# Predictions of a model fitted to DFT for possibly hypothetical materials

According to ML-HSE, Y₂Mg₂Si₄Ni₄O₁₇ (space group Cm) has an energetic preference for ferromagnetism over the lowest-lying alternative ordering of -3 meV per magnetic atom.